Estimates from a network trained on simulations.

When Be3Mo/amorphous HfO2 is calculated with ML-r²SCAN (remark: a learned potential made the glass), the unrelaxed work of separation is 3.3 J/m². We ran ML-r²SCAN on crystalline Ta3YN4/amorphous HfO2 (remark: a learned potential made the glass) and found that its unrelaxed work of separation is 1.8 J/m². When Sc3Be on amorphous HfSiO4 is calculated with ML-r²SCAN (remark: a learned potential made the glass), the unrelaxed work of separation is 3.5 J/m². When crystalline OsW/amorphous HfO2 is calculated with ML-r²SCAN (remark: a learned potential made the glass), the unrelaxed work of separation is 2.8 J/m². We ran ML-r²SCAN on Mo3Lu/amorphous HfSiO4, with 4.5 O/nm² at the interface (remark: a learned potential made the glass) and found that its unrelaxed work of separation is 2.4 J/m². We ran ML-r²SCAN on NbTc on amorphous ZrO2 (remark: a learned potential made the glass) and found that its unrelaxed work of separation is 3.1 J/m². We ran ML-r²SCAN on crystalline Au3Ir on amorphous HfO2 (remark: a learned potential made the glass) and found that its unrelaxed work of separation is 0.9 J/m². When crystalline W3TaN4/amorphous SiO2 is calculated with ML-r²SCAN (remark: a learned potential made the glass), the unrelaxed work of separation is 0.6 J/m². When Lu3Ca/amorphous HfO2 is calculated with ML-r²SCAN (remark: a learned potential made the glass), the unrelaxed work of separation is 3.7 J/m². When WSc/amorphous Al2O3, with 2 O/nm² at the interface is calculated with ML-r²SCAN (remark: a learned potential made the glass), the unrelaxed work of separation is 3.7 J/m². We ran ML-r²SCAN on crystalline TiZrC2/amorphous HfSiO4 (remark: a learned potential made the glass) and found that its unrelaxed work of separation is 1.2 J/m². When Be3Zn/amorphous Al2O3, with 4.5 O/nm² at the interface is calculated with ML-r²SCAN (remark: a learned potential made the glass), the unrelaxed work of separation is 3.0 J/m². When largely disordered Zr3Rh on amorphous HfO2 is calculated with ML-r²SCAN (remark: a learned potential made the glass), the unrelaxed work of separation is 3.9 J/m². When FeZr/amorphous HfO2, with 4.5 O/nm² at the interface is calculated with ML-r²SCAN (remark: a learned potential made the glass), the unrelaxed work of separation is 3.5 J/m². When Mg3Al/amorphous Al2O3 is calculated with ML-r²SCAN (remark: a learned potential made the glass), the unrelaxed work of separation is 1.6 J/m². When Be3Tl/amorphous Al2O3, with 4.5 O/nm² at the interface is calculated with ML-r²SCAN (remark: a learned potential made the glass), the unrelaxed work of separation is 2.8 J/m². When crystalline TaVN2/amorphous HfO2, with 7 O/nm² at the interface is calculated with ML-r²SCAN (remark: a learned potential made the glass), the unrelaxed work of separation is 4.1 J/m². When Os3Ni/amorphous Al2O3 is calculated with ML-r²SCAN (remark: a learned potential made the glass), the unrelaxed work of separation is 1.7 J/m². When Re3Ta/amorphous HfO2 is calculated with ML-r²SCAN (remark: a learned potential made the glass), the unrelaxed work of separation is 3.2 J/m². When crystalline MoC on amorphous Al2O3 with 7 O/nm² between them is calculated with ML-r²SCAN (remark: a learned potential made the glass), the unrelaxed work of separation is 1.8 J/m². We ran ML-r²SCAN on AlRu/amorphous Al2O3 (remark: a learned potential made the glass) and found that its unrelaxed work of separation is 1.9 J/m². We ran ML-r²SCAN on Be/amorphous ZrO2 (remark: a learned potential made the glass) and found that its unrelaxed work of separation is 3.0 J/m². When crystalline Mo3ScN4/amorphous HfO2, with 4.5 O/nm² at the interface is calculated with ML-r²SCAN (remark: a learned potential made the glass), the unrelaxed work of separation is 4.1 J/m². When Pt/amorphous SiO2 is calculated with ML-r²SCAN (remark: a learned potential made the glass), the unrelaxed work of separation is 0.4 J/m². When Re3Bi on amorphous Al2O3 with 4.5 O/nm² between them is calculated with ML-r²SCAN (remark: a learned potential made the glass), the unrelaxed work of separation is 1.3 J/m². When largely disordered NPt on amorphous HfO2 with 2 O/nm² between them is calculated with ML-r²SCAN (remark: a learned potential made the glass), the unrelaxed work of separation is 2.7 J/m². We ran ML-r²SCAN on MnSb/amorphous HfSiO4, with 4.5 O/nm² at the interface (remark: a learned potential made the glass) and found that its unrelaxed work of separation is 1.2 J/m². We ran ML-r²SCAN on Ag3Nb/amorphous ZrO2 (remark: a learned potential made the glass) and found that its unrelaxed work of separation is 0.7 J/m². When largely disordered BePt/amorphous HfSiO4 is calculated with ML-r²SCAN (remark: a learned potential made the glass), the unrelaxed work of separation is 1.9 J/m². When Hf3In on amorphous Al2O3 is calculated with ML-r²SCAN (remark: a learned potential made the glass), the unrelaxed work of separation is 2.2 J/m². We ran ML-r²SCAN on Ir3Ti/amorphous ZrO2 (remark: a learned potential made the glass) and found that its unrelaxed work of separation is 2.7 J/m². We ran ML-r²SCAN on crystalline CrPt/amorphous Al2O3 (remark: a learned potential made the glass) and found that its unrelaxed work of separation is 2.2 J/m².